# Neural-network predictions (not calculations)

| compound | space group | case | theory | remark | result |
|---|---|---|---|---|---|
| Mo | Im-3m | dilute La solute | ML-r²SCAN | - | solution enthalpy referenced to the pure solute element 3.4 eV |
| monoclinic F7HfSm | P21/c | chlorine dopant on a samarium site | ML-r2SCAN with HSE06 band edges | further charges may be stable; 4f levels left out | transition level ε(0/−) measured from the VBM 4.1 eV |